Estimates from a network trained on simulations for possibly hypothetical materials.

We ran ML-DFT (r2SCAN) on Bi3O4F [P2/c] and found that its electron effective mass m* is 0.66 m₀.
When Ba3Y2O5Cl2 [I4/mmm] is calculated with ML-DFT (r2SCAN), the electron effective mass m* is 0.60 m₀.
When the rubidium potassium zinc chloride RbKZnCl4 [I4mm] is calculated with ML-r²SCAN+rVV10, the electron effective mass m* is 0.49 m₀.
We ran ML-r²SCAN+rVV10 on Ni(SH)Br [Pmn21] and found that its electron effective mass m* is 2.42 m₀.
When the cesium lithium beryllium hydride Cs3LiBe2H8 [P-3m1] is calculated with ML-DFT (r2SCAN), the electron effective mass m* is 0.72 m₀.
We ran ML-r²SCAN+rVV10 on TcH2Br6 [Pbcm] and found that its electron effective mass m* is 10.4 m₀.
When calcium hydroxide bromide (Ca(OH)Br) [C2/m] is calculated with ML-r²SCAN+rVV10, the electron effective mass m* is 0.40 m₀.
We ran ML-DFT (r2SCAN) on Ba9Ca3Ti4Cu4O24 [P21] and found that its electron effective mass m* is 12.0 m₀.